Surrogate-model predictions

P42/nmc HfO2(100) on R-3m NaInS2(10-14) by ML-r2SCAN+rVV10 → work of separation 0.56 J m⁻²
Fm-3m ErSb(100) on I4/mmm Bi2O2Se(101) by ML-r2SCAN+rVV10 (remark: this method failed a lab check: work of separation) → work of separation 0.84 J m⁻²
sodium(110)/ruthenium diboride (110) stack by ML-r2SCAN+rVV10 (remark: this method has passed no lab check, and failed one on pairs that react) → work of separation 1.79 J m⁻²
Ru2B3(10-10)/indium phosphide (110) interface by ML-r2SCAN+rVV10 (remark: this method failed a lab check: work of separation) → work of separation 2.02 J m⁻²
Au(111) on LaScO3(010) (orthorhombic perovskite structure) by ML-r2SCAN+rVV10 (remark: this method failed a lab check: a work of adhesion's change between two substrates) → work of separation 1.14 J m⁻²
Im-3m W(111) on Imm2 Cu2SnTe3(101) by ML-r2SCAN+rVV10 → work of separation 2.93 J m⁻²
HfRu(110)/tellurium dioxide (101) interface by ML-r2SCAN+rVV10 (remark: this method failed a lab check: work of separation) → work of separation 2.84 J m⁻²
nickel subsulfide (10-11)/c-BN(100) interface by ML-r2SCAN+rVV10 (remark: this method failed a lab check: work of separation) → work of separation 1.3 J m⁻²
calcium tungstate (001)/strontium molybdate (112) interface by ML-r2SCAN+rVV10 → work of separation 0.92 J m⁻²
tin(100)/Pd-ended PdCoO2(0001) stack by ML-r2SCAN+rVV10 (remark: this method has passed no lab check, and failed one on pairs that react) → work of separation 3.87 J m⁻²
lead zirconate (001)/barium calcium tungstate (110) interface by ML-r2SCAN+rVV10 → work of separation 2.72 J m⁻²
Pm-3m TbMg(100) on Fd-3m ZrMo2(111) by ML-r2SCAN+rVV10 → work of separation 3.4 J m⁻²